crystal & symmetry & functional & B/G ratio \\
\hline
MnMg$_4$O$_5$ & P$\bar{1}$ & ML-r2SCAN+U & 1.44 \\